Output of a DFT surrogate for possibly hypothetical materials (not calculations)

formula; space group; theory; remark; result
glassy ITZO (Zn:Sn:In = 55:34:11); -; ML-DFT-r2SCAN; a learned potential made the glass; εs 15
tetraaluminium tricarbide (0 1 0); C2/m; ML-r2SCAN+rVV10; -; surface formation energy 2.1 J/m²
Na7TlAg32F40 (1 0 0); P1; ML-DFT-r2SCAN; -; surface formation energy 0.4 J/m²
La(0001) [P63/mmc]/RuO2(100) [P42/mnm] junction; -; ML-r2SCAN+rVV10; this method failed a lab check; work of separation 5.6 J/m²
Pb(001) on CaF2(111) (fluorite structure); -; ML-r2SCAN+rVV10 with HSE06 band edges; -; electron barrier height 3.7 eV
Sc2Sn2O7; C2/m; ML-DFT-HSE06; -; predicted band gap Eg 4.9 eV
CaYSi (1 2 1); Ima2; ML-DFT-r2SCAN; -; surface formation energy 0.9 J/m²
amorphous Sc0.7Al0.3O1.5 on GaN; -; ML-r2SCAN with hybrid band edges; "a learned potential made the glass; this method failed a lab check"; electron tunneling barrier 2.0 eV
BaCaSnPbO6; C2/c; ML-DFT-HSE06; -; electronic contribution to the dielectric constant 4.1
LiInSn (3 1 0); F-43m; ML-DFT-r2SCAN; -; work function φ 3.9 eV
glassy titanium aluminum zirconium oxide (Ti0.57Al0.29Zr0.14O1.855); -; ML-DFT-r2SCAN; a learned potential made the glass; εs 22
GeB2As4O11 (2 1 -1); C2; ML-DFT-r2SCAN; -; ionization potential 6.7 eV
Rb3Sr10AlIn2O14; P1; ML-DFT-r2SCAN; -; static εr 14
C4H7Al3N; C2/m; ML-r2SCAN+rVV10; -; effective mass of holes 3.0 m_0
LaFe3Sn2; P6/mmm; ML-DFT-r2SCAN; -; bulk modulus 90 GPa
Ho2O2Se(01-11) [P-3m1]/MoB(001) [I41/amd] junction; -; ML-r2SCAN+rVV10; this method failed a lab check; work of separation 1.4 J/m²